# Approximate values from a learned model for real and hypothetical materials

When Ra7Ca16MgAs16 (Immm) is calculated with ML-r²SCAN+rVV10, the single-crystal elastic constant C44 is 17.7 GPa. We ran ML-r2SCAN on ZrTiSn4 (P-3m1, no. 164) and found that its single-crystal elastic constant C44 is 39.7 GPa. We ran ML-r2SCAN on Ca2Zn7Ga (P-4m2, no. 115) and found that its single-crystal elastic constant C44 is 28.0 GPa. We ran ML-r2SCAN on In4Co21B9Ir2 (R-3m, no. 166) and found that its single-crystal elastic constant C44 is 92.1 GPa. We ran ML-r2SCAN on Ir2TiPt3 (Immm, no. 71) and found that its single-crystal elastic constant C44 is 163.6 GPa. When BaLa6Mg (C2/m, no. 12) is calculated with ML-r2SCAN, the single-crystal elastic constant C44 is 15.4 GPa. We ran ML-r2SCAN on Ca2Rh2Al3 (C2/m, no. 12) and found that its single-crystal elastic constant C44 is 69.3 GPa. When Ta3MoTeS7 (R3m) is calculated with ML-r²SCAN+rVV10, the single-crystal elastic constant C44 is 9.7 GPa. When Sc4In3AgTe12 (R-3m, no. 166) is calculated with ML-r²SCAN+rVV10, the single-crystal elastic constant C44 is 10.9 GPa. We ran ML-r2SCAN on Sr2ZnCo3 (R-3m, no. 166) and found that its single-crystal elastic constant C44 is 27.0 GPa. When ZrNb4In3Pd2 (P63/mcm, no. 193) is calculated with ML-r2SCAN, the single-crystal elastic constant C44 is 49.6 GPa. When Y3IrIn (Fmmm, no. 69) is calculated with ML-r2SCAN, the single-crystal elastic constant C44 is 23.7 GPa.